These calculated values have been blurred a little, so none is exact.

If you need the ε(+1/0) − Ev for a pair made of F at the O position and N at the O position in rhombohedral perovskite AlLaO3, approximate PBE0 gives about 2.25 eV.
The ε(0/−2) − Ev obtained with approximate r²SCAN for a pair made of F at the O position and La at the Zr position in ZrSiO4 (No. 141) (remark: F_O–La_Zr(-2) has rearranged away from the named sites; the host may rearrange around F_O–La_Zr(-2)) is 4.48 eV.
In this work, the ε(+2/+1) − Ev for a pair made of C at the O position and a Na interstitial defect in α-quartz SiO2 (No. 154) (remark: C_O–Na_i(+2) may not be converged; C_O–Na_i(+1) is lower with its parts further apart) at the approximate PBE0 level is about 1.87 eV.
In the approximate r²SCAN description of Ba on Hf's site next to N on O's site in monoclinic HfO2 (P21/c), the ε(+2/−1) − Ev is 1.48 eV.
The approximate HSE value of the ε(0/−1) − Ev for In on Si's site next to N on Si's site in diamond cubic Si (Fd-3m) (remark: at or just beyond a band edge in HSE06) is about 1.37 eV.
For reference, the approximate HSE ε(0/−1) − Ev for Zr on Y's site next to Zr on Y's site in cubic Y2O3 (Ia-3) is 5.23 eV.
At the approximate r²SCAN level, the ε(+1/0) − Ev for a pair made of W at the Hf position and Y at the Hf position in m-HfO2 is about 2.71 eV.
